Machine-learning estimates, not calculations

Formula, Method, Remark, W_sep [J m⁻²]
Fm-3m Pd(100) on I4/mcm AgAuF4(110), ML-r2SCAN+rVV10, this method failed a lab check: work of separation, 1.1
Ce(001) on N-ended antiperovskite-type Ti3AlN(111), ML-r2SCAN+rVV10, "this method has passed no lab check, and failed one on pairs that react", 3
TmIn3(100)/CuRhO2(10-14) stack, ML-r2SCAN+rVV10, this method failed a lab check: work of separation, 3.3
TiSi2(010) [Fddd]/La2O2S(0001) stack, ML-r2SCAN+rVV10, this method failed a lab check: work of separation, 1.2
Rb2Se(110)/InGaP2(112) [zincblende (110)] stack, ML-r2SCAN+rVV10, -, 0.7
TiSb2(110)/Zr2N2S(0001) stack, ML-r2SCAN+rVV10, this method failed a lab check: work of separation, 1
ZnWO4(010)/AlGaN2(010) [wurtzite (10-10)] stack, ML-r2SCAN+rVV10, -, 1.8
Th(110)/Si(100) stack, ML-r2SCAN+rVV10, this method failed a lab check: work of separation, 3
Pt2Si(100)/SiS2(010) stack, ML-r2SCAN+rVV10, this method failed a lab check: work of separation, 0.4
Fm-3m NdS(100) on P4/mmm NbRu(110), ML-r2SCAN+rVV10, -, 2.2
SnSe(100) [Pnma]/Ba2PbO4(112) stack, ML-r2SCAN+rVV10, -, 1
Cu(100)/RuTe2(100) stack, ML-r2SCAN+rVV10, this method failed a lab check: work of separation, 1.6
Ta(111)/HfW2(111) stack, ML-r2SCAN+rVV10, -, 5.9
P6/mmm ThNi2(0001) on Fm-3m Au(110), ML-r2SCAN+rVV10, -, 3.3
CoGa(110)/Cs(110) stack, ML-r2SCAN+rVV10, -, 0.9
ZrSi(111)/Zr2Si(101) stack, ML-r2SCAN+rVV10, -, 3.6